Estimates from a network trained on simulations for known or invented materials (not calculations):

ML-r2SCAN meta-GGA predicts that Li8VCu2F18 [C222_1] has an inverse volume compressibility of 53 GPa.
ML-r2SCAN meta-GGA gives ordered Na0.5Li1.5O [Ibam] a stiffness coefficient c13 of 35 GPa.